## Er₃Si₅/c-BN (001) contact
ML-r2SCAN with HSE06 band edges results
remark: this method failed a lab check; 4f levels left out
n-type SBH: 3.35 eV